Estimates, from a fitted model

Table. ML-estimated volume per atom [Å³/atom].
EuH2.7Na0.3GeSeO7 is 11.5
TmFeS2O is 16.8
Gd3TeSb5 is 28
K2Sn3MgSe8 is 30
NaEuAs2Ag4CO7 is 15.2
Nd2V2O7F2 is 13.8
Mg0.975Al0.102Si0.922Te0.119O2.855 is 11.8
SiRu2N5Br6O5 is 24
P2Se3WO12 is 13.7
K5CeZn2N12O24 is 13.6
Na16ScB5N2O14 is 12.4
Gd3Mo(ClO2)3 is 15.4
HgN3H2C2O is 12.5
CsInI2O7 is 18.4
ZnSn2Se5 is 27
Na2FeH6C4Se3N4 is 15.6
CsVPtO4 (P2_1/c) is 18.2
CsRb5C6O6F2 is 19.0
LaBCl is 21
Na2MnSi2S6 is 22
H8Hf6BrN is 11.1
RbLa2CuSe4 (Cmcm) is 29
Cu3Fe2S18Se6 (P2_1/c) is 23
ytterbium(III) hydride is 9.4
Ti3PN is 12.8
Nd6WO12 is 14.9
CoH5SeBrO5 is 11.7
TiH12Cl3O3F6 is 11.6
NaNdSe2O8 is 13.6
MoC4Br2N2O4 is 18.2
HgC4H3Cl2N2 (Cmcm) is 14.2
Y3Fe7B2 is 14.2